Crystal; Space group; System; Functional; Result
SrTi2O5; C2/m; vacancy-mediated Sr self-diffusion, ion charge: 2, path: the easiest; ML-r²SCAN on a learned potential's paths; migration barrier 2.50 eV
SrGeN2; Pna21; Sr migration by the vacancy mechanism, charge: 2, path: the easiest; ML-HSE06 on a learned potential's paths; migration barrier 0.99 eV
Ti6Nb5Pd; Immm; neutral V_Ti, Ti-rich; ML-r2SCAN; defect formation energy 2.25 eV
ErPt2 on 6H-SiC(0001); -; -; ML-r2SCAN; interface energy 1.18 J/m²
fcc copper; -; dilute Pd impurity; ML-r2SCAN; heat of solution from its element -0.33 eV
Ti2MoNi; Fm-3m; -; ML-r2SCAN; bulk modulus 179 GPa
Zr4PdC2; Cmcm; (023)-oriented surface; ML-r²SCAN+rVV10; surface energy 2.25 J/m2
Pd3Ge; I4/mcm; (101)-oriented surface; ML-RPBE; work function 4.61 eV
Si4BiSb7O20; Cmc21; -; ML-r²SCANh; energy of formation -1.96 eV/atom
Zr2Ir2Zn; Immm; -; ML-r2SCAN; energy of formation -0.79 eV/atom
MnZn3Cr6Ni; P1; -; ML-r2SCAN; bulk modulus 103 GPa
RbMgBr3; Pnma; -; ML-HSE06; electronic permittivity 3.06